Compound, Space group, Method, Absorptive part ε2 of the interband dielectric function averaged from 800 to 2500 nm
monoclinic HfN2Sc, "P21/m, #11", ML-r2SCAN meta-GGA, 1
trigonal Fe16NiTi3Zr4, "P-3m1, #164", ML-r2SCAN meta-GGA, 49
hexagonal Hf2Si3, "P63/mmc, #194", ML-r2SCAN meta-GGA, 33
InGe2P, P3m1, ML-r²SCAN+rVV10, 2